# Estimates from a network trained on simulations (not simulated directly)

Lu2Yb4Te6S3 (space group #51) was studied in ML-r2SCAN meta-GGA, where its K/G equals 1.94.
Within ML-r2SCAN+U, Cr2Hf2KCsGe2O12 (space group #2) is found to have a K/G of 1.66.
Within ML-r2SCAN meta-GGA, Au3Pd4Ni16Zr (space group #215) is found to have a K/G of 2.54.
Within ML-r2SCAN meta-GGA, CaSi4O9 (space group #5) is found to have a K/G of 1.78.
Within ML-r2SCAN+U, Ag2Cd3V4O14 (space group #2) is found to have a K/G of 3.18.
Within ML-r2SCAN meta-GGA, BaZn7Sb2Pt51 (space group #10) is found to have a K/G of 3.45.
Within ML-r2SCAN meta-GGA, Rh2NiGa6Ta5Sr (space group #166) is found to have a K/G of 1.83.
Within ML-r2SCAN meta-GGA, IrTiZnO6 (space group #163) is found to have a K/G of 2.56.